Estimates, from a fitted model

compound | ML-estimated direct bandgap [electron volts]
Ni₂AsH₁₂C₄Cl₅ is 4.02
Sr₂MgAsN is 1.62
Al0.05Ga1.95O3 is 5.20
Ni₄O₃ is 2.32
Si2TiN4 is 3.07
Na₂MgTe₂ is 3.09
AgHg₂Br₅ is 2.30
Mg₀.₁Hg₀.₉O is 1.87
Yb₄Se₃ (R3c, no. 161) is 1.01
Cs₆Sc₄Bi₃Se₃Cl₂₁ is 3.32
C2.94Sm0.06N is 2.22
K₆Mg₅Ge₃Te₂Se₁₂ is 2.42
SrC₄N₆ is 5.25
Co(GeP)₃ is 1.04
Cu₄NdSe₄ is 1.12
FeGe₀.₄Si₀.₆ is 0.11